Estimated by a model fitted to DFT

{"compound": "HfMo₂(111) (Fd-3m)/Nb₆C₅(11-1) (C2/m) junction", "method": "ML-r2SCAN+rVV10", "work of separation [J/m²]": 4.3}
{"compound": "HfSi(210) (Pnma)/AuZn(100) (Pm-3m) junction", "method": "ML-r2SCAN+rVV10", "work of separation [J/m²]": 2.3}
{"compound": "film of Ti(0001) on OsO₂(101) (rutile type)", "method": "ML-r2SCAN+rVV10", "remark": "this method has passed no lab check, and failed one on pairs that react", "work of separation [J/m²]": 6.7}
{"compound": "I-43d Sc4C3(100) on Fm-3m KCl(100)", "method": "ML-r2SCAN+rVV10", "work of separation [J/m²]": 0.5}
{"compound": "CaP(10-10) (P-62m)/CuGaSe₂(110) (I-42d) junction", "method": "ML-r2SCAN+rVV10", "work of separation [J/m²]": 1.2}
{"compound": "BaAu₂P₄(001) (Fddd)/YF₃(010) (Pnma) junction", "method": "ML-r2SCAN+rVV10", "work of separation [J/m²]": 0.3}
{"compound": "InTe(110) (Fm-3m)/MoS₂(0001) (R3m) junction", "method": "ML-r2SCAN+rVV10", "remark": "this method failed a lab check: work of separation", "work of separation [J/m²]": 0.4}
{"compound": "Rh(111) (Fm-3m)/TmIn₃(110) (Pm-3m) junction", "method": "ML-r2SCAN+rVV10", "work of separation [J/m²]": 3.4}
{"compound": "Nb₃B₄(001) (Immm)/Cs₂P₃(001) (Fmmm) junction", "method": "ML-r2SCAN+rVV10", "remark": "this method failed a lab check: work of separation", "work of separation [J/m²]": 0.4}
{"compound": "Y₄C₅(010) (Pbam)/Cd₂GeAs₄(100) (Pnma) junction", "method": "ML-r2SCAN+rVV10", "remark": "this method failed a lab check: work of separation", "work of separation [J/m²]": 1.8}
{"compound": "Pmmn RuB2(001) on I4/mmm NbPd3(112)", "method": "ML-r2SCAN+rVV10", "work of separation [J/m²]": 4.1}
{"compound": "B₆As(0001) (R-3m)/Zr₂N₂S(0001) (P6₃/mmc) junction", "method": "ML-r2SCAN+rVV10", "work of separation [J/m²]": 2.9}
{"compound": "LaGaO₃(001) (Pnma)/PrBr₃(10-11) (P6₃/m) junction", "method": "ML-r2SCAN+rVV10", "work of separation [J/m²]": 0.8}
{"compound": "I4/mmm Gd2BiO2(001) on Pm-3m ZrRu(111)", "method": "ML-r2SCAN+rVV10", "work of separation [J/m²]": 3.3}
{"compound": "LaZn(100) (Pm-3m)/ZrSi₂(021) (Cmcm) junction", "method": "ML-r2SCAN+rVV10", "work of separation [J/m²]": 2.6}
{"compound": "Zr₂Si(001) (I4/mcm)/RbIO₃(11-20) (R3m) junction", "method": "ML-r2SCAN+rVV10", "remark": "this method failed a lab check: work of separation", "work of separation [J/m²]": 6.2}
{"compound": "Im-3m Cr(110) on Pnma ScAlO3(110)", "method": "ML-r2SCAN+rVV10", "remark": "this method failed a lab check: work of separation", "work of separation [J/m²]": 2}
{"compound": "InGaN₂(010) (Pmc2₁) [wurtzite (10-10)]/Zn₂PN₃(100) (Cmc2₁) junction", "method": "ML-r2SCAN+rVV10", "work of separation [J/m²]": 1.7}
{"compound": "Cu₃Al(021) (Pmmn)/FeCo(110) (Pm-3m) junction", "method": "ML-r2SCAN+rVV10", "work of separation [J/m²]": 3.5}
{"compound": "film of TiN(001) on HfGeO₄(001) (scheelite type)", "method": "ML-r2SCAN+rVV10", "remark": "this method failed a lab check: a work of adhesion's change between two substrates", "work of separation [J/m²]": 1.3}
{"compound": "film of La(111) on NbSi₂(0001) (C40 type)", "method": "ML-r2SCAN+rVV10", "remark": "this method has passed no lab check, and failed one on pairs that react", "work of separation [J/m²]": 2.9}
{"compound": "FeRh(110) (Pm-3m)/SrSn(001) (Cmcm) junction", "method": "ML-r2SCAN+rVV10", "work of separation [J/m²]": 1.9}
{"compound": "Co(10-11) (P6₃/mmc)/AlTaO₄(010) (Pbcn) junction", "method": "ML-r2SCAN+rVV10", "remark": "this method failed a lab check: work of separation", "work of separation [J/m²]": 1.3}
{"compound": "Pnma Bi2S3(100) on R-3 TiNb3O6(10-11)", "method": "ML-r2SCAN+rVV10", "work of separation [J/m²]": 0.5}